CaO$_8$P$_2$Sn in C2/c, absolute temperature 300 K | ML-DFT-r2SCAN | κ$_L$ (isotopically pure) 3.03 W m⁻¹ K⁻¹
crystalline Ti$_3$AlN$_4$/a-Al$_2$O$_3$ gate stack, with 7 O/nm² at the interface | ML-DFT-r2SCAN (remark: a learned potential made the glass) | ideal work of separation with unrelaxed surfaces 4.42 J/m²